Rough figures, taken from calculations and perturbed at random.

Within the approximate r2SCAN approximation, the association energy ((C$_{Al}$-Ca$_{Al}$)$^{••}$ formed from C$_{Al}^{•}$ + Ca$_{Al}^{•}$, positive means attraction) for a substitutional C impurity at the Al site complexed with a substitutional Ca impurity at the Al site in α-aluminum oxide (remark: the host may rearrange around C_Al–Ca_Al(+2)) takes the value about 1.36 eV.
Going by approximate LDA (VASP, on a learned potential's structure, mesh ang: 32), the ΔE$_{seg}$ per defect for a Σ7(123) grain boundary in Ir with P at interstitial site 2 and N at interstitial site 3 should be -1.63 eV.
The approximate HSE06 + SOC number for the VBO (first layer − the second layer) of In0.75Ga0.25As/AlSb on In0.875Al0.125As(001) is -0.16 eV.
Approximate LDA (Quantum ESPRESSO, on a learned potential's structure) predicts the ΔE$_{seg}$ per defect for a Σ9(221) grain boundary in Cu with C in hole 1 and C for its roomy atom and S for its tight atom to be -1.10 eV.
What does approximate HSE06 + SOC give for the VBO (first layer − the second layer) of the GaAs$_{0.375}$Sb$_{0.625}$/GaAs$_{0.5}$Sb$_{0.5}$ heterojunction, coherently strained to (001)-oriented InP? about 0.14 eV.
Entry for a substitutional Y impurity at the Ca site complexed with the F self-interstitial in CaF$_2$ (calcium fluoride) (#225) (remark: the host may rearrange around Y_Ca–F_i(-1)): approximate PBE0 acceptor ionization energy (0/1-) = about 9.5 eV.
Note on Se replacing Ge or Si at the interface between Si$_{0.5}$Ge$_{0.5}$ and the Si(001) substrate (at a coverage of 1.69 × 10¹⁴ atoms cm⁻²) (remark: the alloy is an ordered stand-in): segregation energy from bulk Si with approximate HSE06 is -0.05 eV.
This section concerns C$_{i}$ migration in Ga$_2$O$_3$ (gallium(III) oxide) (#12, β-phase, q=0), whose upper bound to the energy barrier for 2D migration in the (2 0 -1) plane in approximate r2SCAN is 2.28 eV.
The predicted CBO (top layer − the bottom layer) for monolayer BiOCl stacked on monolayer Mo$_{0.5}$W$_{0.5}$Te$_2$, using approximate r2SCAN+rVV10 with HSE06 band edges, is -0.7 eV.
With exchange and correlation described by approximate HSE06, the association energy (neutral pair from neutral constituents, positive means attraction) for a substitutional Al impurity at the Y site complexed with an Y vacancy in cubic yttria (remark: the host may rearrange around Al_Y–v_Y(0)) is about 1.11 eV.
Q: What is the approximate HSE06 association energy (neutral pair from neutral constituents, positive means attraction) for a substitutional O impurity at the N site complexed with a substitutional Si impurity at the B site in hexagonal boron nitride? A: 2.19 eV.
With the approximate HSE06 functional, the association energy (neutral pair from neutral constituents, positive means attraction) for a substitutional B impurity at the Si site complexed with a substitutional N impurity at the O site in alpha-quartz silica works out to about 2.33 eV.
The ideal work of separation for a film of Bi$_2$Se$_3$(0001) (R-3m) on Ag$_2$GeS$_3$(100) (Cmc2$_1$), according to approximate r2SCAN+rVV10, is 0.38 J/m^2.
For ZrTe(11-20) (P-6m2) deposited on Y$_3$TaO$_7$(110) (C222$_1$) (remark: this method failed a lab check: a barrier's change between two metals on one substrate), the n-type SBH at the approximate r2SCAN+rVV10 with HSE06 band edges level of theory is about 0.15 eV.
